a-FeZrMoB (atomic ratio Fe:Zr:Mo:B = 69:7:6:18) | ML-r²SCAN (remark: a learned potential made the glass) | formation energy E_f 0.04 eV/atom
Co2VF8 (I-42m, No. 121) | ML-r2SCAN+U | effective mass of electrons 16.4 m_0
a-TiWNiP (atomic ratio Ti:W:Ni:P = 38:26:24:12) | ML-r²SCAN (remark: a learned potential made the glass) | density (d) 9.62 g/cm³
Cu(111)/SrF2(111) stack | ML-r2SCAN+rVV10 with HSE06 band edges | n-type SBH 3.70 eV
LiVO3 (Cc) | ML-r²SCAN (remark: without LO-TO splitting) | ω_max(Γ) 999 cm^-1
calcium telluride (Fm-3m, No. 225) | ML-r2SCANh (remark: without LO-TO splitting) | ω_max(Γ) 160 cm^-1
non-crystalline Si15.7Y9.9Ta6.8La1.7O65.9 | ML-r²SCAN (remark: a learned potential made the glass) | predicted E_gap (incl. tail states) 4.15 eV
CoRhBi3(010) surface (Cmmm, No. 65) | ML-r2SCAN+rVV10 | E_surf 0.27 J m⁻²